ML-r2SCAN meta-GGA predicts that MnScAlC (space group P6_3mc, #186) has a bulk modulus B of 118 GPa.

ML-r²SCAN+rVV10 gives BaAu2Tc3 (space group P6/mmm, #191) a bulk modulus B of 135 GPa.

ML-r2SCAN meta-GGA gives Zn3Al3GeReN8 (space group R3m, #160) a bulk modulus B of 198 GPa.

ML-r2SCAN meta-GGA gives Na6Mo2Ir3N5 (space group P-6m2) a bulk modulus B of 99 GPa.

ML-r2SCAN meta-GGA gives ReRu3Si4 (space group Im-3m, #229) a bulk modulus B of 290 GPa.

ML-r2SCAN meta-GGA gives Ag2HgSiSeS3 (space group Cm) a bulk modulus B of 54 GPa.

ML-r2SCAN meta-GGA predicts that Lu16O15Se8S (space group I-4, #82) has a bulk modulus B of 109 GPa.

ML-r2SCAN meta-GGA gives Pt2CuZn (space group I4/mmm) a bulk modulus B of 208 GPa.

ML-r2SCAN meta-GGA predicts that InF3 (space group R-3c) has a bulk modulus B of 21 GPa.

ML-r²SCAN+rVV10 predicts that CoScTe (space group Pnma, #62) has a bulk modulus B of 105 GPa.

ML-r²SCAN+rVV10 gives C10H18O2 (space group C2, #5) a bulk modulus B of 12 GPa.

ML-r2SCAN meta-GGA gives MnTi3O7 (space group P2_1/m, #11) a bulk modulus B of 177 GPa.

ML-r2SCAN meta-GGA predicts that YCd (space group Pm-3m, #221) has a bulk modulus B of 61 GPa.

ML-r²SCAN+U gives VRu14S7O43 (space group P2_1/c, #14) a bulk modulus B of 136 GPa.

ML-r2SCAN meta-GGA gives Zr2Ti2Fe4Ge7 (space group P4/n, #85) a bulk modulus B of 128 GPa.

ML-r²SCAN+rVV10 predicts that Rh2BSe2 (space group R-3m, #166) has a bulk modulus B of 66 GPa.